# Neural-network predictions

Rb2Na2P3 (space group Cmcm, no. 63); ML-r²SCAN+rVV10; estimated VBM–CBM gap: 0.0 eV
LaMn2Cu7Ge2S11 (space group I-42m, no. 121); ML-r²SCAN; estimated VBM–CBM gap: 1.1 eV